BiTl2GaS6 (C2/c, No. 15) | ML-r2SCAN+rVV10 | average electron effective mass 0.5 mₑ